formula, symmetry, functional, Im ε_inter at ħω = 1.25 eV
CrFeAl5, P4/mmm, ML-r2SCAN meta-GGA, 24.1
Ba2PdBi2, C2/m, ML-r2SCAN+rVV10, 10.8
Sr4AuZn12, Im-3m, ML-r2SCAN meta-GGA, 31.5
Ca3Cu2In7, R-3m, ML-r2SCAN meta-GGA, 29.5
NbCrPt2, P-1, ML-r2SCAN meta-GGA, 38.2
Ir2AuGe, Amm2, ML-r2SCAN meta-GGA, 28.4
La4Cu3Se8, I-42m, ML-r2SCAN+rVV10, 0.72
TaMnRuSi, F-43m, ML-r2SCAN meta-GGA, 3.15
RhAg2Au6, C2/m, ML-r2SCAN meta-GGA, 32.3
Ca2Ni2Ga, Cmmm, ML-r2SCAN meta-GGA, 20.0
Sr8Mg31Sc2Ga4, P63/mmc, ML-r2SCAN meta-GGA, 34.4
NiPd3Pt12, P4/mmm, ML-r2SCAN meta-GGA, 39.5